Predictions of a model fitted to DFT for materials that may not exist (not first-principles results):

## SnPdLi in P4/nmm
ML-r2SCAN results
permittivity at 633 nm (ε1): -11.0

## ZnMoLaSr in F-43m
ML-r2SCAN results
permittivity at 633 nm (ε1): -4.1

## Rh3Ga4 in R-3
ML-r2SCAN results
permittivity at 633 nm (ε1): 1.1

## ScCu4Al2 in I422
ML-r2SCAN results
permittivity at 633 nm (ε1): -4.2

## CaHf3C2 in P6_3/mmc
ML-r2SCAN results
permittivity at 633 nm (ε1): -1.6

## AuMg8 in I4/mmm
ML-r2SCAN results
permittivity at 633 nm (ε1): -32.0

## Sn2Au2Cu5 in P-1
ML-r2SCAN results
permittivity at 633 nm (ε1): -16.2

## Ba3Y3Ga6Ag2Pd4 in R3m
ML-r2SCAN results
permittivity at 633 nm (ε1): -5.1

## PdNb2Ti2 in I4/mmm
ML-r2SCAN results
permittivity at 633 nm (ε1): -10.5

## GaTb in P-1
ML-r2SCAN results
permittivity at 633 nm (ε1): 1.7

## Ni2RuInLa4 in R-3m
ML-r2SCAN results
permittivity at 633 nm (ε1): 1.1

## Pb4In3La in R-3m
ML-r2SCAN+rVV10 results
permittivity at 633 nm (ε1): -20.2

## Al2GaPd4Mg in R-3m
ML-r2SCAN results
permittivity at 633 nm (ε1): -8.6

## Fe3ZrZn2 in P4/mmm
ML-r2SCAN results
permittivity at 633 nm (ε1): -4.1

## AgTi2Si in I-4m2
ML-r2SCAN results
permittivity at 633 nm (ε1): 2.0

## In9Sr2La3 in Immm
ML-r2SCAN results
permittivity at 633 nm (ε1): -0.4

## CuAuSi2 in P2/m
ML-r2SCAN results
permittivity at 633 nm (ε1): 6.3

## TaTi2Mg6O5N4 in P-3m1
ML-r2SCAN results
permittivity at 633 nm (ε1): 1.3

## Ba2Au3As in Pmm2
ML-r2SCAN results
permittivity at 633 nm (ε1): 3.5

## Ni3CuAl8Ca2 in P4_2/mmc
ML-r2SCAN results
permittivity at 633 nm (ε1): -1.7

## LiSi4Se8 in R-3m
ML-r2SCAN+rVV10 results
permittivity at 633 nm (ε1): 7.6

## LaGe2Ga2 in I4/mmm
ML-r2SCAN results
permittivity at 633 nm (ε1): -4.5

## InNiMg3 in C2/m
ML-r2SCAN results
permittivity at 633 nm (ε1): -6.7

## ZrMn4C4 in I4/m
ML-r2SCAN results
permittivity at 633 nm (ε1): 3.4